Surrogate-model predictions

At the ML-HSE06 level, substitutional beryllium on the aluminum sublattice paired with iron on the aluminum site in wurtzite AlN shows a binding energy (positive if they attract) (between neutral defects) of 0.29 eV.